Task: estimate the ML-r²SCAN result for a neutral S-site vacancy (V_{S}) in cesium actinium gold sulfide Cs3Ac2AuS4 (R-3m) (S-rich).
Answer: energy of formation 5.19 eV

Task: estimate the ML-r²SCAN result for a neutral N-site vacancy (V_{N}) in hafnium tantalum nitride HfTaN2 (I41/amd) (N-rich).
Answer: energy of formation 1.75 eV

Q: What does ML-r²SCAN give for a neutral Cu-site vacancy (V_{Cu}) in lithium copper phosphide Li2CuP (Cmcm) (Cu-rich)?
A: The energy of formation is 1.00 eV.

Task: estimate the ML-r2SCAN+rVV10 result for a neutral In vacancy in PbInO2 (P63/mmc) (In-rich).
Answer: energy of formation 3.01 eV

Task: estimate the ML-r2SCAN+rVV10 result for a neutral Se-site vacancy (V_{Se}) in barium zirconium selenide Ba2ZrSe4 (I4/mmm) (Se-rich).
Answer: energy of formation 2.14 eV

Task: estimate the ML-r2SCAN+rVV10 result for a neutral Al-site vacancy (V_{Al}) in zinc-blende aluminum antimonide (Al-rich).
Answer: energy of formation 3.15 eV

Task: estimate the ML-r²SCAN result for a neutral Zn-site vacancy (V_{Zn}) in Al3Au6Ga4Rh7Zn2 (Pmmn) (Zn-rich).
Answer: energy of formation 1.11 eV

Q: What does ML-HSE give for a neutral S-site vacancy (V_{S}) in AsNaS2 (C2/c) (S-rich)?
A: The energy of formation is 1.20 eV.

Task: estimate the ML-r2SCAN+rVV10 result for a neutral Gd vacancy in Gd4SnSe4 (Pa-3) (Gd-rich).
Answer: energy of formation 4.39 eV

Task: estimate the ML-r²SCAN result for a neutral O-site vacancy (V_{O}) in scheelite calcium chromate (O-rich).
Answer: energy of formation 3.35 eV

Task: estimate the ML-r2SCAN+rVV10 result for a neutral Se vacancy in Ba7Al2Se9 (P312) (Se-rich).
Answer: energy of formation 4.20 eV

Task: estimate the ML-HSE06+D3 result for a neutral Se-site vacancy (V_{Se}) in AsSeSn (C2/m) (Se-rich).
Answer: energy of formation 1.61 eV

Task: estimate the ML-r²SCAN result for a neutral N-site vacancy (V_{N}) in AsMg3N (Pm-3m) (N-rich).
Answer: energy of formation 4.27 eV

Task: estimate the ML-r2SCAN+U result for a neutral O-site vacancy (V_{O}) in lanthanum niobium oxide LaNbO3 (R-3c) (O-rich).
Answer: energy of formation 6.10 eV

Q: What does ML-r2SCAN+rVV10 give for a neutral Sc-site vacancy (V_{Sc}) in As3S6Sc (P21/m) (Sc-rich)?
A: The energy of formation is 6.66 eV.

Q: What does ML-r²SCAN give for a neutral S-site vacancy (V_{S}) in gallium sulfide GaS2 (P21/c) (S-rich)?
A: The energy of formation is 0.89 eV.

Task: estimate the ML-r²SCAN result for a neutral Co-site vacancy (V_{Co}) in L12-ordered CoPd3 (Co-rich).
Answer: energy of formation 1.13 eV

Q: What does ML-r2SCAN+rVV10 give for a neutral Se-site vacancy (V_{Se}) in AsSe3Si (R-3) (Se-rich)?
A: The energy of formation is 1.72 eV.

Q: What does ML-r²SCAN give for a neutral O-site vacancy (V_{O}) in molybdenum oxide Mo3O5 (Pbam) (O-rich)?
A: The energy of formation is 4.75 eV.

Task: estimate the ML-r²SCAN result for a neutral Ge vacancy in Hf2GeB2 (P-6m2) (Ge-rich).
Answer: energy of formation 1.91 eV

Q: What does ML-r²SCAN give for a neutral Pt vacancy in PtSi3 (Im-3) (Pt-rich)?
A: The energy of formation is 3.97 eV.

Q: What does ML-r²SCAN give for a neutral O-site vacancy (V_{O}) in zinc yttrium oxide ZnY2O4 (Fd-3m) (O-rich)?
A: The energy of formation is 5.72 eV.

Task: estimate the ML-r²SCAN result for a neutral Ni vacancy in CaSc3Si2Ni5 (P21/m) (Ni-rich).
Answer: energy of formation 1.13 eV

Task: estimate the ML-r²SCAN result for a neutral La-site vacancy (V_{La}) in intermetallic La3Al9ZnFe2 (P-42m) (La-rich).
Answer: energy of formation 3.79 eV

Task: estimate the ML-r²SCAN result for a neutral Mg vacancy in Y6Mg23As (Fm-3m) (Mg-rich).
Answer: energy of formation 0.97 eV

Q: What does ML-r²SCAN give for a neutral Co-site vacancy (V_{Co}) in intermetallic Ta3Co2Hg2 (I4/mmm) (Co-rich)?
A: The energy of formation is 1.61 eV.

Task: estimate the ML-r²SCAN result for a neutral Zr-site vacancy (V_{Zr}) in lanthanum zirconium oxide La6ZrO12 (R-3) (Zr-rich).
Answer: energy of formation 12.89 eV

Q: What does ML-r²SCAN give for a neutral Sb-site vacancy (V_{Sb}) in B4Ca2GaO12Sb (P-1) (Sb-rich)?
A: The energy of formation is 11.68 eV.

Q: What does ML-r²SCAN give for a neutral Ge-site vacancy (V_{Ge}) in Bi12GeO20 (I23) (Ge-rich)?
A: The energy of formation is 7.86 eV.

Q: What does ML-r²SCAN give for a neutral N vacancy in Ca7Bi3N2 (Cmmm) (N-rich)?
A: The energy of formation is 1.80 eV.

Q: What does ML-r²SCAN give for a neutral O-site vacancy (V_{O}) in cobalt pyroarsenate (Co2As2O7) (C2/m) (O-rich)?
A: The energy of formation is 1.90 eV.

Task: estimate the ML-r²SCAN result for a neutral O-site vacancy (V_{O}) in barium strontium molybdenum oxide BaSr2Mo3O9 (C2) (O-rich).
Answer: energy of formation 5.17 eV